crystal; symmetry; theory; result
Ir2AlTi; P4/mmm, #123; ML-r2SCAN+rVV10; volume per atom 14.1 Å³ per atom
Y4Ru3Co2; C2/m, #12; ML-DFT-r2SCAN; E_coh (SOC) 5.14 eV atom⁻¹
AlPtRh6; Fdd2, #43; ML-DFT-r2SCAN; width of the hyperbolic region 0.000 eV
V6Sc3C8; R3, #146; ML-DFT-r2SCAN; CIE 1976 lightness 75.1